Calculated results with some random noise added

ordered Hf0.5Zr0.5O2 (Pc), Sr substituting for Hf complexed with Y substituting for Zr, alloy in an ordered configuration by approximate HSE (remark: the host may rearrange around Sr_Hf–Y_Zr(0)) -> transition level above valence band (0/-1) 0.77 eV
α-Al2O3 (R-3c), C on O's site next to N on O's site by approximate HSE -> transition level above valence band (+2/+1) 3.07 eV
wurtzite GaN (P63mc), Sc on Ga's site next to a vacancy of Ga by approximate HSE (remark: Sc_Ga–v_Ga can rearrange into a lower defect) -> transition level above valence band (+1/0) 0.56 eV
m-hafnium oxide, Sc substituting for Hf complexed with Zr substituting for Hf by approximate HSE -> transition level above valence band (0/-1) 0.44 eV